Machine-learning estimates, not calculations

[estimated HSE] monoclinic HfO2 (P21/c), Be on Hf's site next to W on Hf's site: Eb for (Be_Hf-W_Hf)²⁻ from Be_Hf²⁻ + W_Hf⁰ (> 0 is attractive) = 0.19 eV
[surrogate HSE] bixbyite In₂O₃ (Ia3̄, no. 206), Ca substitutional on In next to a N substitutional on O: Eb for EF = Ev + Eg/2 (> 0 is attractive) = 1.83 eV
[surrogate HSE] 4H-SiC, Si-on-C antisite defect next to an interstitial Co atom: Eb for (Si_C-Coᵢ)²⁺ from Si_C⁰ + Coᵢ²⁺ (> 0 is attractive) = 0.84 eV
[ML-predicted HSE] theta-Al₂O₃, Si substitutional on Al next to an interstitial Cr atom: Eb for (Si_Al-Crᵢ)⁰ from Si_Al⁰ + Crᵢ⁰ (> 0 is attractive) = 1.18 eV
[surrogate r²SCAN] ZrO₂ (zirconium oxide) (P4₂/nmc, no. 137), migration of the Sb interstitial, tetragonal, 5+ charge state: migration barrier = 2.82 eV
[ML-estimated HSE] zinc-blende GaAs (F4̄3m, no. 216), Fe substitutional on Ga next to an interstitial N atom (remark: shallow levels aren't counted): (0/−) CTL above the VBM = 0.75 eV
[estimated HSE] InGaZnO₄ (indium gallium zinc oxide) (P2/m, no. 10), Ag substitutional on In next to a Lu substitutional on Ga, atomically ordered alloy: Eb for neutral pair from neutral constituents (> 0 is attractive) = 0.2 eV
[ML-predicted r²SCAN] LiTaO₃ (lithium tantalum oxide) (R3c, no. 161), vacancy-mediated Te diffusion on the O sublattice, rhombohedral, 2+ charge state: migration barrier = 2.68 eV
[estimated HSE] wurtzite GaN (P63mc), Li on Ga's site next to Si on N's site (remark: shallow levels aren't counted): (2+/+) CTL above the VBM = 1.31 eV
[estimated HSE] wurtzite AlN (P6₃mc, no. 186), N-on-Al antisite defect next to an interstitial Li atom (remark: shallow levels aren't counted): (0/−) CTL above the VBM = 3.03 eV
[ML-HSE] α-CaF₂, P substitutional on F next to an interstitial Cr atom (remark: shallow levels aren't counted): (4+/2+) CTL above the VBM = 2.67 eV
[ML-estimated r²SCAN] Mo (Im-3m), N migration by the vacancy mechanism, bcc, on Mo's site, paired with a vacancy of Mo: migration barrier = 1.48 eV
[ML-predicted HSE] ordered Hf₀.₅Zr₀.₅O₂ (Pc, no. 7), I substitutional on O next to an interstitial Li atom, atomically ordered alloy (remark: shallow levels aren't counted): (8+/6+) CTL above the VBM = 0.22 eV
[ML-predicted HSE] 2H-WSe2 (P63/mmc), O on Se's site next to O on Se's site: Eb for (O_Se-O_Se)⁰ from O_Se⁰ + O_Se⁰ (> 0 is attractive) = 0.16 eV
[ML-estimated HSE] quartz (SiO₂) (P3₂21, no. 154), Cd substitutional on Si next to a Sn substitutional on Si: Eb for p-type limit, EF = Ev (> 0 is attractive) = 0.32 eV
[surrogate HSE] zinc-blende GaP (F-43m), C on P's site next to Sr on Ga's site: Eb for neutral pair from neutral constituents (> 0 is attractive) = 0.97 eV